Estimates from a network trained on simulations for possibly hypothetical materials

At the ML-r2SCAN+rVV10 shifted to the HSE06 gap level, C9H12N2O6 (P1, no. 1) shows a birefringence at long wavelengths of 0.245. According to ML-r2SCAN+rVV10, the interface between Ir(001) and molybdenum disilicide-structured WSi2(110) has a spacing of 1.99 Å. At the ML-r2SCAN level, V4Co2Cu14Re5W (Cm) shows an interband ε2 (0.75 eV) of 60. According to ML-r2SCAN, ScGa3O4 (Cm, no. 8) has a mean phonon frequency of 329 cm-1.